Estimated by a model fitted to DFT

| Crystal | Functional | Remark | Work of separation [J/m^2] |
|---|---|---|---|
| Cmcm YSi(010) on Pnnm Bi2O2S(011) | ML-r2SCAN+rVV10 | this method failed a lab check: work of separation | 2.1 |
| Tm (0001) on top of YNiSb (110) | ML-r2SCAN+rVV10 | this method failed a lab check: work of separation | 2.4 |